Crystal, Functional, Remark, Band offset VBM(In0.1875Al0.125Ga0.6875As) − VBM(In0.8125Ga0.1875As0.75P0.25) [eV]
In0.1875Al0.125Ga0.6875As/In0.8125Ga0.1875As0.75P0.25 on GaSb(001), ML-HSE06+SOC, this method failed a lab check, 0.20